# ML estimates for materials that may not exist

According to ML-r²SCAN, Ta2B (Fdd2) has a resistivity–mean free path product (ρλ) of 14.5 ×10⁻¹⁶ Ω m².
At the ML-r²SCAN level, Ca2 Cu3 Si2 (#12) shows an interband part of Im ε(ω) at a photon energy of 3 eV of 9.9.